These calculated values have been blurred a little, so none is exact

{"compound": "HfZrO4", "space_group": "Pc", "system": "W_Hf substitutional defect and the Y-on-Zr substitution side by side, an ordered alloy", "method": "approximate HSE06", "remark": "some electrons of W_Hf–Y_Zr(-5) may be the host's own; some electrons of W_Hf–Y_Zr(-7) may be the host's own; W_Hf–Y_Zr(-7) may not be converged", "CBM-referenced depth of ε(-5/-7) [eV]": -0.29}
{"compound": "monoclinic ZrO2", "system": "Ti_Zr-O_i pair", "method": "approximate HSE06", "charge-conserving binding energy for Ti_Zr(0) + O_i(+1) → Ti_Zr–O_i(+1) [eV]": 0.19}
{"compound": "corundum (Al2O3)", "system": "Hf occupying one Al site and an extra H atom between lattice sites on neighbouring sites", "method": "approximate HSE06", "fixed-charge binding energy for Hf_Al(-1) + H_i(-1) → Hf_Al–H_i(-2) [eV]": 0.85}